Properties predicted by machine learning for materials that may not exist:

Calculations on the Nb₃Co₈Zn(01-15) surface [R3m, no. 160] with ML-r2SCAN meta-GGA yield a surface energy of 2.57 J/m2.
Calculations on amorphous Fe68W19Nb13 with ML-r2SCAN meta-GGA (remark: a learned potential made the glass) yield a density of 10.53 g/cm³.
With ML-HSE06 hybrid DFT, we obtain for ErCu₆O₈Cl [Fm-3m, no. 225] (remark: 4f levels left out) a predicted band gap of 0.00 eV.
With ML-r²SCAN+rVV10, we obtain for amorphous Ge42As23Zr35 (remark: a learned potential made the glass) a density of 6.22 g/cm³.
With ML-r²SCAN+rVV10 with HSE06 band edges, we obtain for Pm-3m Na3OCl(100) on Fm-3m SnTe(100) a valence offset (film less substrate) of -2.90 eV.
Calculations on K5Y5Ge2Pd3O15 [R3] with ML-r2SCAN meta-GGA yield a static dielectric constant of 14.4.
Calculations on the junction between In₀.₃₁₂₅Al₀.₃₁₂₅Ga₀.₃₇₅As₀.₅Sb₀.₅ and In₀.₈₁₂₅Ga₀.₁₈₇₅As₀.₇₅Sb₀.₂₅ (substrate: InAs(001)) with ML-HSE06+SOC (remark: this method failed a lab check) yield an electron barrier from the first layer into the second of -0.63 eV.
Calculations on Rb₂YUSe₄ [P2₁3, no. 198] (temperature: 300) with ML-r²SCAN+rVV10 yield a mean lattice thermal conductivity with one isotope of each element at 300 K by the Boltzmann equation in r2SCAN of 1.40 W/(m K).